crystal	space group	system	method	remark	result
Mg4MnCl6F	I-4m2, #119	-	ML-r2SCAN+U	-	effective mass of holes 4.6 m_0
YScRuPd	F-43m	-	ML-r²SCAN	-	predicted bandgap energy 0.00 eV
tetragonal CuAu(110) deposited on orthorhombic Sb2S3(100)	-	-	ML-r2SCAN+rVV10 with HSE06 band edges	this method failed a lab check	electron injection barrier 0.54 eV
Co	Fm-3m	dilute Ni solute	ML-r²SCAN	-	solution energy relative to the elemental solute 0.11 eV
CaNi3O4	P-3m1	(01-12) surface	ML-r2SCAN+U	-	ionization potential 4.28 eV
InxGa1−xP (x = 0.5)/ZnSe heterojunction, pseudomorphic on GaAs(001)	-	-	ML-HSE06 + SOC	this method failed a lab check	valence band offset ΔE_v (positive if lower in ZnSe) 0.41 eV
sodium rhodium fluoride (NaRhF6)	P-1, #2	-	ML-HSE06+D3	-	formation energy per atom -1.88 eV/atom
amorphous Ge35W11Se54	-	-	ML-r2SCAN+rVV10	a learned potential made the glass	tensile modulus 28.2 GPa
Ca8ZnGa2 intermetallic	C2/m, #12	-	ML-r²SCAN	-	bulk modulus B_0 26.3 GPa
amorphous 76SiO2·24MgO	-	-	ML-r2SCAN+rVV10	a learned potential made the glass	tensile modulus 74 GPa
cubic Ag(100) deposited on orthorhombic Na2PtO2(001), fit 2	-	-	ML-r2SCAN+rVV10 with HSE06 band edges	this method failed a lab check	electron injection barrier 2.18 eV
a-Si41B7N9H43 (at.%, 2.215 g/cm3)	-	-	ML-r2SCAN+rVV10	a learned potential made the glass	energy of formation 0.02 eV/atom
InTeCl	P2_1/c, #14	(100) face	ML-r2SCAN+rVV10	-	E_surf 0.16 J/m^2
Y2TiMnB2Te2O16	P-1	-	ML-HSE	-	predicted bandgap energy 3.39 eV
Zr2Ta14S3O21F24	P4/mmm, #123	-	ML-r²SCAN	-	shear elastic modulus 68 GPa
Fd-3m LaNi2(100) on P42/mnm FeGa3(111)	-	-	ML-r2SCAN+rVV10 with HSE06 band edges	this method failed a lab check	electron injection barrier 0.43 eV
yttrium telluride (YTe)	Fm-3m, #225	(100) face	ML-r2SCAN+rVV10	-	work function 3.20 eV
La3CuSiSe7	P6_3, #173	(10-11) face	ML-r²SCAN	-	E_surf 0.63 J/m^2
C10H10MgCu8S2	P-1	-	ML-r2SCAN+rVV10	-	effective mass of holes 2.41 m_0
MgHg2Se3	Imm2	Li on Hg's site, in the growth that favours it most	ML-r2SCAN+rVV10 with HSE06 band edges	further charges may be stable	formation energy (E_F = E_g/2) 0.37 eV
amorphous Ti0.6Ge0.4O2 on InGaAs2	-	-	ML-r2SCAN with hybrid band edges	a learned potential made the glass; this method failed a lab check	conduction band offset ΔE_c (positive if lower in InGaAs2) 1.92 eV
AlAs(110) covered by Au5Sn	-	-	ML-r2SCAN with HSE06 band edges	this method failed a lab check	electron injection barrier 1.13 eV
CaBi2SiO6	P-1, #2	-	ML-r²SCAN	-	formation energy per atom -2.26 eV/atom
strontium calcium manganese fluoride (Sr3Ca2Mn7F24)	I4/mcm, #140	(321) face	ML-r2SCAN+U	-	E_surf 0.65 J/m^2
Li5SbO	Immm, #71	-	ML-r2SCAN+rVV10	-	predicted bandgap energy 1.30 eV
hexagonal WC(10-10) deposited on orthorhombic RbO(011)	-	-	ML-r2SCAN+rVV10 with HSE06 band edges	this method failed a lab check	electron injection barrier 2.55 eV
a-Si0.58Zr0.42O1.357N0.429	-	-	ML-r²SCAN	a learned potential made the glass	low-frequency dielectric constant 11.6
Mg8Al8SbO8N7	P1	Fe on Al's site	an ML model of the study of a defect (r2SCAN, against HSE06's band edges)	further charges may be stable	defect formation energy E_f (E_F at midgap, most favorable chemical potentials) 1.89 eV
Ba2LaCu5S6	C2/m	(10-1) surface, from the bulk band edges	ML-HSE	-	ionization potential 4.69 eV
BaGa2Cl8	Aea2	-	ML-HSE	-	predicted bandgap energy 5.88 eV
Ba16PbPd7O24	Amm2	-	ML-r²SCAN	-	formation energy per atom -2.19 eV/atom
MgB9N	R-3m, #166	substitutional Si on the N site	ML-HSE	further charges may be stable	transition level ε(-/0) measured from the VBM 2.09 eV